Neural-network predictions for materials that may not exist.

We ran ML-r2SCAN on the NiGa–GaN(10-10) interface and found that its interface energy E_int is 1.41 J m⁻².

We ran ML-r2SCAN+rVV10 on the Mg1 S4 Zn3 (1 1 2) surface (No. 110) and found that its γ_surf is 0.75 J m⁻².

We ran ML-r2SCAN on a neutral oxygen monovacancy in Er1 Lu1 O4 (No. 8) (O-rich) and found that its formation energy is 1.88 eV.

When Bi1 Cr1 Ge1 O5 (No. 15) is calculated with ML-HSE06, the estimated band-gap energy is 3.33 eV.

We ran ML-r2SCAN with HSE06 band edges on the MoNi4–InP(100) interface (remark: this method failed a lab check) and found that its n-type Schottky barrier height is 0.38 eV.

We ran ML-r2SCAN on Co2 Fe1 Si3 (No. 62) and found that its room-temperature resistivity is 27.8 μΩ cm.

We ran ML-r2SCAN+rVV10 on ZrSiS(001) (P4/nmm) deposited on CsF(110) (Fm-3m) (remark: this method failed a lab check) and found that its work of separation is 0.24 J m⁻².

When Cu1 F1 O3 P1 (No. 2) is calculated with ML-r2SCAN, the m_h is 12.5 mₑ.